Machine-learning estimates, not calculations

Hf0.5Zr0.5O2 in hafnia's polar orthorhombic form, with Hf and Zr in alternate (001) planes, barium at a hafnium site next to an iron atom occupying a zirconium site
functional: ML-estimated HSE06
binding energy (positive if they attract) (Ba_Hf(-1) + Fe_Zr(-1) → Ba_Hf–Fe_Zr(-2)): 0.66 eV

bulk 2H-WS2, one Ca atom in place of a host W atom in the first coordination shell of F at an interstitial site
functional: estimated HSE06
remark: shallow levels aren't counted
transition level above valence band (0/-1): 0.13 eV

o-HfO2 (Pca21), Na at a site normally held by Hf adjacent to a vacancy left by a missing Hf atom
functional: surrogate HSE06
energy gain upon Na_Hf(0) + v_Hf(0) → Na_Hf–v_Hf(0): 1.53 eV

Al2O3 (C2/m), -1 state of vacancy-mediated Nb_Al (V_Al partner), θ-phase
functional: ML-predicted r2SCAN
diffusion barrier: 2.87 eV

fluorite CaF2, I substituting for F next to Ta replacing a Ca atom
functional: surrogate HSE06
binding energy with pair and constituents neutral: 1.22 eV

3C-SiC (F-43m), one Sn atom in place of a host C atom paired with an interstitial Li atom at nearest-neighbour distance
functional: surrogate HSE06
complex binding energy, Sn_C(0) + Li_i(+1) → Sn_C–Li_i(+1): 0.45 eV

SiGe, ordered as zinc blende (the real alloy is random), first-neighbour pair formed by a vacancy left by a missing Ge atom and Na substituting for Si
functional: estimated HSE06
binding energy (positive if they attract) (Na_Si(-1) + v_Ge(0) → Na_Si–v_Ge(-1)): 2.73 eV

C (Fd-3m), one C atom in an interstitial position with a single O atom replacing C as its nearest neighbour
functional: ML-estimated HSE06
remark: shallow levels aren't counted
position of the +1/0 level above the VBM: 1.33 eV

romarchite (SnO), N atom occupying an O site next to substitutional Zr on the Sn sublattice
functional: ML-HSE06
remark: shallow levels aren't counted
ε(0/-1) referenced to the valence band edge: 0.25 eV

α-quartz SiO2, nearest-neighbor pair of lutetium at a silicon site and arsenic at a silicon site
functional: ML-HSE06
remark: shallow levels aren't counted
transition level above valence band (0/-2): 5.3 eV

beta-Si3N4, nearest-neighbor pair of the Si vacancy and Ga substituting for Si
functional: ML-predicted HSE06
neutral complex dissociation energy: 0.87 eV

wurtzite AlN, lithium in place of one aluminum atom paired with a nitrogen atom at an interstitial site
functional: surrogate HSE06
binding energy with pair and constituents neutral: 3.68 eV

SrTiO3 (I4/mcm), Ta on interstitial sites in charge state +3, tetragonal
functional: surrogate HSE06
migration barrier: 2.3 eV

zinc-blende GaAs, interstitial Na atom paired with Cl occupying one As site at nearest-neighbour distance
functional: ML-predicted HSE06
remark: shallow levels aren't counted
ε(+3/+1) referenced to the valence band edge: 0.57 eV

cubic BN, Cu at a site normally held by B as a nearest neighbour of Y substituting for B
functional: ML-estimated HSE06
binding energy of the +2 complex: 0.88 eV

wurtzite BeO (P63mc), complex of sodium in place of one beryllium atom and the oxygen vacancy
functional: surrogate HSE06
energy gain upon Na_Be(-1) + v_O(+2) → Na_Be–v_O(+1): 3.82 eV

β-Ga2O3, complex of Te substituting for O and Mo occupying one Ga site at nearest-neighbour separation
functional: ML-HSE06
remark: shallow levels aren't counted
thermodynamic +5/+3 level above the valence band: 0.83 eV

rutile SnO2, La at a Sn site next to a Co atom at an interstitial site
functional: ML-HSE06
complex binding energy for total charge 0: 0.75 eV

silicon, Ag on Si's site next to Zn on Si's site
functional: surrogate HSE06
remark: shallow levels aren't counted
0/-1 transition level relative to the CBM (downward): 0.72 eV

zinc-blende GaP, interstitial F atom with charge +1
functional: estimated r2SCAN
migration enthalpy: 1.45 eV

AlAs (F-43m), +2 state of vacancy-mediated O_As (V_As partner), zinc-blende
functional: surrogate r2SCAN
kinetic barrier to long-range diffusion: 2.46 eV

hexagonal La2O3, In at a La site paired with a K atom at an interstitial site
functional: ML-predicted HSE06
binding energy with the Fermi level at mid-gap: 0.42 eV

HfSiO4 (I41/amd), interstitial Mn diffusion, zircon-type, charge +3
functional: ML-estimated r2SCAN
migration barrier: 0.67 eV

α-quartz GeO2 (P3121), complex of Ca at a Ge site and a Cl_O substitution
functional: ML-predicted HSE06
binding energy associated with Ca_Ge(+1) + Cl_O(+1) → Ca_Ge–Cl_O(+2): 1.1 eV